Estimates, from a fitted model

# ML-estimated elastic constant C44 [GPa]; ML-estimated ΔH_f [eV/atom]; ML-estimated volume per atom [Å^3]
TbBe₁₃ = 122 -0.18 9.6
bismuth antimonide = 21.4 -0.03 33
SnBiClO2 = 25.9 -1.42 18.5
Gd₂Pd₂O₇ = 94 -2.11 12.0
Zr₀.₉₅Ce₀.₀₅O₂ = 74 -3.81 11.5